A fitted model's guesses (not first-principles results).

Q: What does ML-r2SCAN give for Sr2HfScNi3Ge3 (P4/nmm)?
A: The colour CIELAB (L*) is 72.

Task: estimate the ML-r2SCAN result for LaCoSrZn (F-43m).
Answer: colour CIELAB (L*) 81

Task: estimate the ML-r2SCAN result for SrCaSiBi (P2/m).
Answer: colour CIELAB (L*) 68

Task: estimate the ML-r2SCAN result for intermetallic Y₄Mg₈In₃Cu₉ (R-3m).
Answer: colour CIELAB (L*) 79

Q: What does ML-r2SCAN give for the zirconium nickel arsenide ZrNiAs (P-62m)?
A: The colour CIELAB (L*) is 74.

Task: estimate the ML-r2SCAN result for Lu2RhC6 (Pbam).
Answer: colour CIELAB (L*) 67

Q: What does ML-r²SCAN+U give for La₅C₂O₃ (Fm-3m)?
A: The colour CIELAB (L*) is 56.

Q: What does ML-r2SCAN give for intermetallic Sc₃Pd₄Al₄ (Immm)?
A: The colour CIELAB (L*) is 80.

Q: What does ML-r2SCAN give for LiCo₂SiP (I4mm)?
A: The colour CIELAB (L*) is 73.

Q: What does ML-r2SCAN give for Fe2SbAu (P4/mmm)?
A: The colour CIELAB (L*) is 81.

Task: estimate the ML-r2SCAN result for intermetallic PtIr₆Au (P4/mmm).
Answer: colour CIELAB (L*) 90

Q: What does ML-r2SCAN give for NiCoZnGa (F-43m)?
A: The colour CIELAB (L*) is 80.

Q: What does ML-r2SCAN give for intermetallic La₃Cu₂Pd₉ (Immm)?
A: The colour CIELAB (L*) is 76.

Q: What does ML-r2SCAN give for intermetallic Y₃VIr₁₂ (P4/mmm)?
A: The colour CIELAB (L*) is 84.

Q: What does ML-r2SCAN give for intermetallic Ca₃Pd₄Rh₄ (Immm)?
A: The colour CIELAB (L*) is 82.

Q: What does ML-r²SCAN+rVV10 give for the manganese tantalum sulfide Mn₃Ta₂S₈ (Pbam)?
A: The colour CIELAB (L*) is 65.

Task: estimate the ML-r2SCAN result for Yb₂Mg₃Ti₃Co₃Au₃ (P-6m2).
Answer: colour CIELAB (L*) 80

Q: What does ML-r2SCAN give for intermetallic LuCu₄In (P2/c)?
A: The colour CIELAB (L*) is 83.

Task: estimate the ML-r2SCAN result for CoRhIr2 (C2/m).
Answer: colour CIELAB (L*) 89

Task: estimate the ML-r2SCAN result for Ti₂PdPtCu₂In₂ (P-4m2).
Answer: colour CIELAB (L*) 71

Task: estimate the ML-r2SCAN result for the barium gold hafnium germanide Ba₂Au₄HfGe₃ (P-4m2).
Answer: colour CIELAB (L*) 76

Task: estimate the ML-r2SCAN result for intermetallic Ag₁₅In₄Y (P4/mmm).
Answer: colour CIELAB (L*) 91

Q: What does ML-r2SCAN give for the scandium silver antimonide Sc₃Ag₁₂Sb (P4/mmm)?
A: The colour CIELAB (L*) is 80.

Q: What does ML-r²SCAN+U give for the terbium oxide TbO (Fm-3m)?
A: The colour CIELAB (L*) is 94.

Task: estimate the ML-r2SCAN result for Y9Cu2AgPd4Rh2 (R-3m).
Answer: colour CIELAB (L*) 73

Task: estimate the ML-r2SCAN result for MgNbFe₄Ni₃SbAs₄ (Cm).
Answer: colour CIELAB (L*) 75

Task: estimate the ML-r2SCAN result for HfMg₄TiAl₃Zn₆ (I4/mmm).
Answer: colour CIELAB (L*) 84

Q: What does ML-r2SCAN give for intermetallic Hf₂ZrAl (P4/mmm)?
A: The colour CIELAB (L*) is 81.

Task: estimate the ML-r²SCAN+rVV10 result for intermetallic La₆Co₂Pt (P-31m).
Answer: colour CIELAB (L*) 78

Q: What does ML-r²SCAN+rVV10 give for the calcium yttrium phosphide Ca₃YP₄ (Cmmm)?
A: The colour CIELAB (L*) is 61.

Task: estimate the ML-r2SCAN result for intermetallic Ti₆Co₅Ga (Immm).
Answer: colour CIELAB (L*) 76

Q: What does ML-r2SCAN give for Sc₄AsSe₂Te (P2/m)?
A: The colour CIELAB (L*) is 55.